# Surrogate-model predictions for possibly hypothetical materials (not calculations)

At the ML-r²SCAN+U level, a neutral O vacancy in K2ZrGe2O6 (space group C2/m) (O-rich) shows an energy of formation of 4.3 eV.